Q: What does ML-HSE06+SOC give for In0.25Ga0.75As0.75Sb0.25/In0.625Ga0.375As on InP(001) (remark: this method failed a lab check)?
A: The conduction band offset ΔEc (positive if lower in In₀.₂₅Ga₀.₇₅As₀.₇₅Sb₀.₂₅) is -0.24 eV.

Task: estimate the ML-HSE06+SOC result for In0.375Ga0.625As0.8125Sb0.1875/In0.8125Ga0.1875As0.75P0.25 on GaAs0.625Sb0.375(110) (remark: this method failed a lab check).
Answer: conduction band offset ΔEc (positive if lower in In₀.₃₇₅Ga₀.₆₂₅As₀.₈₁₂₅Sb₀.₁₈₇₅) -0.09 eV

Q: What does ML-HSE06+SOC give for the junction between silicon and Si₀.₇₁₈₇₅Ge₀.₁₅₆₂₅Sn₀.₁₂₅, pseudomorphic on Si₀.₉₃₇₅Sn₀.₀₆₂₅(001) (remark: this method failed a lab check)?
A: The conduction band offset ΔEc (positive if lower in Si) is 0.22 eV.

Task: estimate the ML-HSE06+SOC result for the junction between In₀.₈₁₂₅Ga₀.₁₈₇₅As₀.₀₆₂₅P₀.₉₃₇₅ and Al₀.₁₈₇₅Ga₀.₈₁₂₅As₀.₇₅P₀.₂₅, pseudomorphic on In₀.₈₇₅Ga₀.₁₂₅As(001) (remark: this method failed a lab check).
Answer: conduction band offset ΔEc (positive if lower in In₀.₈₁₂₅Ga₀.₁₈₇₅As₀.₀₆₂₅P₀.₉₃₇₅) 0.08 eV

Task: estimate the ML-HSE06+SOC result for the junction between Al₀.₀₆₂₅Ga₀.₉₃₇₅As₀.₃₁₂₅P₀.₆₈₇₅ and In₀.₄₃₇₅Al₀.₅Ga₀.₀₆₂₅As₀.₆₈₇₅P₀.₃₁₂₅, pseudomorphic on InP(001) (remark: this method failed a lab check).
Answer: conduction band offset ΔEc (positive if lower in Al₀.₀₆₂₅Ga₀.₉₃₇₅As₀.₃₁₂₅P₀.₆₈₇₅) 0.23 eV

Task: estimate the ML-HSE06+SOC result for GaSb/In0.25Al0.75Sb on InP(001) (remark: this method failed a lab check).
Answer: conduction band offset ΔEc (positive if lower in GaSb) -0.09 eV

Task: estimate the ML-HSE06+SOC result for the junction between In₀.₂₅Ga₀.₇₅As₀.₆₈₇₅Sb₀.₃₁₂₅ and AlSb₀.₁₂₅As₀.₈₇₅, pseudomorphic on InP(001) (remark: this method failed a lab check).
Answer: conduction band offset ΔEc (positive if lower in In₀.₂₅Ga₀.₇₅As₀.₆₈₇₅Sb₀.₃₁₂₅) 0.41 eV

Q: What does ML-HSE06+SOC give for the junction between InP₀.₃₇₅As₀.₆₂₅ and Al₀.₉₃₇₅In₀.₀₆₂₅Sb, pseudomorphic on InAs(001) (remark: this method failed a lab check)?
A: The conduction band offset ΔEc (positive if lower in InAs₀.₆₂₅P₀.₃₇₅) is 1.19 eV.